README: all listed values are machine-learned estimates of what the stated method would give and should not be cited as calculations or measurements. Some random noise has been added.

Estimated binding energy (cost of moving the two defects far apart, all species neutral) for a complex of an extra Zr atom between lattice sites and interstitial C at nearest-neighbour separation in HfO2 (Pca21) (ML-predicted HSE06): about 3.52 eV.
The short answer is that the ML-predicted HSE06 neutral binding energy (referenced to the two isolated neutral defects, positive if pairing is favoured) for an interstitial S atom directly beside the Mn interstitial in rhombohedral LaAlO3 is 3.53 eV.
With ML-predicted HSE06, the pairing energy (isolated neutral defects minus neutral pair, positive if bound) for a defect pair in HfO2 (Pca21) with an interstitial Au atom next to the Li interstitial is 3.0 eV.
Next is the nearest-neighbour configuration of the Mn_Sr substitutional defect and an empty Sr lattice site in SrTiO3 (I4/mcm) (remark: all defects neutral), where ML-predicted HSE06 puts the defect-defect binding energy at 2.7 eV.
The ML-predicted HSE06 data give the binding energy (separated minus paired, all defects neutral) for anatase TiO2 containing an interstitial vanadium atom and the V_O defect as nearest neighbours as 0.3 eV.
